Machine-learning estimates, not calculations

ML-HSE06 predicts that a carbon atom occupying a silicon site next to a Na_i interstitial in 4H-SiC has a binding energy of the complex formed via C_Si(0) + Na_i(+1) + 2 e⁻ → C_Si–Na_i(-1) of 0.67 eV.

ML-predicted HSE06 predicts that the P-on-O substitution with a single Fe atom replacing Al as its nearest neighbour in α-Al2O3 has a binding energy when E_F lies at mid-gap of 1.15 eV.

estimated HSE gives interstitial vanadium next to a substitutional indium dopant in diamond cubic silicon a binding energy (positive if they attract) (In_Si(-1) + vanadium_i(+1) → In_Si–vanadium_i(0)) of 0.7 eV.

ML-estimated HSE06 predicts that Sc at a Hf site beside a N atom occupying an O site in monoclinic HfO2 (P21/c) has a binding energy evaluated at mid-gap of -0.4 eV.

surrogate HSE06 gives a chlorine atom occupying an oxygen site next to a gallium atom occupying an oxygen site in monoclinic ZrO2 a fixed-charge binding energy (q = -3) of 0.71 eV.